Formula  Method  Remark  Electron barrier [eV]
Pm-3m YPt3(111) on P3121 Te(10-10)  ML-r²SCAN+rVV10 with HSE06 band edges  this method failed a lab check  0.31
Sn (100)/Ba₂OTe (001) interface  ML-r²SCAN+rVV10 with HSE06 band edges  this method failed a lab check  0.98